Estimates, from a fitted model

For each compound: ML-estimated optical dielectric constant; ML-estimated bulk modulus [GPa]
La0.9Y0.1N0.94 is 9.7, 118
SC is 3.34, 4.15
Rb2GeAs2 is 5.9, 18.8
Ga2Fe2TeSO11 is 3.77, 80
KGa5S8 is 4.91, 35.1
Mn0.8Zn0.2O is 4.46, 142
SmGaO3 is 4.16, 185
Ge0.93Sn0.07 is 17.9, 71
GaPSe4 is 6.4, 25.0
TaI5 is 6.6, 11.2
Tb1.7Y0.3S3 is 6.9, 83
CaHgO2 is 3.96, 72
TbPrS3 (Pnma, No. 62) is 7.0, 80
Mg2Sc4PdSe10 is 7.6, 64
Gd2CuS4 is 7.8, 75
Bi0.23Y0.77VO4 is 4.36, 128
BaCu2O3 (Cmmm) is 6.1, 78
BeAg2SnSe4 is 7.3, 52
Ca2ZnSbN is 8.8, 62
P12SN18O6 is 3.24, 74
Cd3Ga4Se9 is 6.5, 41.2
Cr2Fe0.2Cu0.8S4 is 11.3, 93
SeF4 is 2.45, 10.8
LaMnAsSeO3 is 5.6, 69